Estimates from a network trained on simulations for real and hypothetical materials (not first-principles results)

- half-Heusler LiZnN(110) grown on cubic GaAs(111)B, fit 2: ML-r2SCAN+rVV10 (remark: this method failed a lab check) work of separation 1.60 J/m²
- cubic Pd13Te3(100) grown on orthorhombic BaSiN2(010): ML-r2SCAN+rVV10 (remark: this method failed a lab check) work of separation 1.19 J/m²
- cubic BP(100) grown on trigonal Sb2Te(0001), fit 2: ML-r2SCAN+rVV10 (remark: this method failed a lab check) work of separation 1.14 J/m²
- cubic ZrO2(110) grown on cubic Dy2O3(110): ML-r2SCAN+rVV10 (remark: this method failed a lab check) work of separation 3.33 J/m²